Estimates for ideal, clean interfaces

Within ML-estimated r2SCAN+rVV10, P63/mcm Sc5Si3 (0001)/Pnma NiGe (101) is found to have an ideal work of separation (W_sep) of 3.23 J m-2.

P41212 Ti5Si4(100) on Cmcm BaZnOS(110) was studied in ML-estimated r2SCAN+rVV10 (remark: this method failed a lab check: work of separation), where its ideal work of separation (W_sep) equals 2.71 J m-2.